Surrogate-model predictions

Formula  Theory  Remark  Interfacial work of separation [J m-2]
KLaTe2(0001) [R-3m] with a Pt(111) [Fm-3m] overlayer  ML-r2SCAN+rVV10  this method failed a lab check: work of separation  0.5
YPtSb(110) [F-43m] with a Mg(0001) [P63/mmc] overlayer  ML-r2SCAN+rVV10  this method failed a lab check: work of separation  1.5
Ti2AlN(0001) [P63/mmc] with a TaRu(110) [P4/mmm] overlayer  ML-r2SCAN+rVV10  -  5.4
Sb(0001)/Sr-terminated SrVO3(001) (cubic perovskite type) interface  ML-r2SCAN+rVV10  this method has passed no lab check, and failed one on pairs that react  0.6